Machine-learning estimates, not calculations

Crystal & Theory & Remark & Interfacial work of separation [J/m2] \\
\hline
Zr$_{3}$Al$_{3}$C$_{5}$(0001) with a NbIr(110) overlayer & estimated r²SCAN+rVV10 & - & 3.9 \\
CaH$_{2}$(001) with a TaO$_{2}$(110) overlayer & estimated r²SCAN+rVV10 & this method failed a lab check: work of separation & 1.1 \\